{"compound": "SrZnAl2S5", "space_group": "Aea2", "system": "Zn vacancy", "method": "ML-DD-RSH-CAM", "remark": "further charges may be stable", "(0/−) CTL above the VBM [eV]": 1.75}
{"compound": "lanthanum diantimonide", "space_group": "P21/c", "system": "Si_Sb", "method": "ML-HSE06", "remark": "further charges may be stable", "(0/−) CTL above the VBM [eV]": 0.01}
{"compound": "As2SeS2", "space_group": "P21/c", "system": "N_Se", "method": "ML-r2SCAN+rVV10 with HSE06 band edges", "remark": "further charges may be stable", "(0/−) CTL above the VBM [eV]": 0.61}
{"compound": "SrMoO4", "space_group": "I41/a", "system": "N on O's site", "method": "ML-HSE06", "remark": "further charges may be stable", "(0/−) CTL above the VBM [eV]": 2.45}